A fitted model's guesses for real and hypothetical materials (not calculations):

compound & space group & system & theory & remark & result \\
\hline
Fm-3m TaC(100) on Pnma CaTiO3(010) & - & - & ML-r2SCAN+rVV10 with HSE06 band edges & this method failed a lab check & n-type barrier height 0.28 eV \\
Cu2CdGeTe2S2 & #5 & at a temperature of 300 K & ML-r2SCAN & - & lattice thermal conductivity κl in the absence of isotopic disorder 3.9 W/m-K \\